ML estimates (not simulated directly):

ML-r²SCAN run on AgPb(BF₄)F₂(100) surface (P1), from the bulk band edges finished: ionization potential (IP) = 7.05 eV
ML-r²SCAN run on Sr₈SnSi₂O₁₄(001) surface (C2), from the bulk band edges finished: ionization potential (IP) = 3.96 eV
ML-r²SCAN run on ZrTi₃O₈(111) surface (Amm2), from the bulk band edges finished: ionization potential (IP) = 7.27 eV
ML-HSE06 run on Sb2AsS2 (C2/m), (100) surface, from the bulk band edges finished: ionization potential (IP) = 4.78 eV
ML-r²SCAN run on K₂Mg₃GeAs₄(010) surface (C222), from the bulk band edges finished: ionization potential (IP) = 2.49 eV
ML-HSE06 run on rhombohedral YOCl(0001) surface, from the bulk band edges finished: ionization potential (IP) = 8.47 eV
ML-HSE06 run on CsHSeO4 (P21/c), (010) surface, from the bulk band edges finished: ionization potential (IP) = 8.41 eV
ML-r2SCAN+rVV10 run on CoZrBr₆(010) surface (C2/c), from the bulk band edges finished: ionization potential (IP) = 7.16 eV
ML-HSE06 run on BaLaScZrO6 (R3), (10-11) surface, from the bulk band edges finished: ionization potential (IP) = 5.77 eV
ML-r²SCAN run on Sr₃Al₂As₄(101) surface (C2/c), from the bulk band edges finished: ionization potential (IP) = 3.77 eV
ML-HSE06 run on K2Zn2HfSeS4 (C2/c), (100) surface, from the bulk band edges finished: ionization potential (IP) = 4.06 eV
ML-HSE06 run on CsMg₂Hg₂Te₃I₃(201) surface (C2), from the bulk band edges finished: ionization potential (IP) = 6.07 eV
ML-HSE06 run on Ba₃Y₂O₅S(113) surface (P4/mmm), from the bulk band edges finished: ionization potential (IP) = 3.42 eV
ML-r²SCAN run on AgFeS₂(101) surface (I4̄2d), from the bulk band edges finished: ionization potential (IP) = 6.34 eV
ML-r²SCAN run on CaIn₂O₄(311) surface (Fd3̄m), from the bulk band edges finished: ionization potential (IP) = 5.85 eV
ML-r2SCAN+U run on HgSnF₆(0001) surface (R3̄), from the bulk band edges finished: ionization potential (IP) = 10.11 eV